Si(001) contacted by Zr$_5$Ge$_3$, with segregated Li was studied in ML-r2SCAN with HSE06 band edges (remark: this method failed a lab check), where its φ$_{Bn}$ equals 0.26 eV. Within ML-r2SCAN with HSE06 band edges, LaRu2 on AlN(10-10) (remark: this method failed a lab check) is found to have a φ$_{Bn}$ of 2.94 eV. Within ML-r2SCAN with HSE06 band edges, SiGe(110) contacted by LaS (remark: this method failed a lab check) is found to have a φ$_{Bn}$ of 0.90 eV. HfB2 on GaN(0001) was studied in ML-r2SCAN with HSE06 band edges (remark: this method failed a lab check), where its φ$_{Bn}$ equals 1.59 eV. Within ML-r2SCAN with HSE06 band edges, Si(111) contacted by Er$_5$Si$_3$, with segregated Pt (remark: this method failed a lab check; 4f levels left out) is found to have a φ$_{Bn}$ of 0.29 eV. Within ML-r2SCAN with HSE06 band edges, Ge(001) contacted by Nb$_3$Sn (remark: this method failed a lab check) is found to have a φ$_{Bn}$ of 0.52 eV. MgPd on diamond(001) was studied in ML-r2SCAN with HSE06 band edges (remark: this method failed a lab check), where its φ$_{Bn}$ equals 4.46 eV. SiGe(110) contacted by TaB was studied in ML-r2SCAN with HSE06 band edges (remark: this method failed a lab check), where its φ$_{Bn}$ equals 0.63 eV. Within ML-r2SCAN with HSE06 band edges, Mg2Au on ZnTe(001) (remark: this method failed a lab check) is found to have a φ$_{Bn}$ of 0.90 eV. Within ML-r2SCAN with HSE06 band edges, diamond(111) contacted by Au$_2$Pb (remark: this method failed a lab check) is found to have a φ$_{Bn}$ of 3.96 eV. Within ML-r2SCAN with HSE06 band edges, Ge(110) contacted by LaIr$_2$ (remark: this method failed a lab check) is found to have a φ$_{Bn}$ of 0.56 eV. Within ML-r2SCAN with HSE06 band edges, ZnO(000$\bar{1}$) contacted by Ni$_3$B (remark: this method failed a lab check) is found to have a φ$_{Bn}$ of -0.16 eV.